compound  space group  functional  optical dielectric constant
CaTeO3  P21  ML-r²SCAN  3.3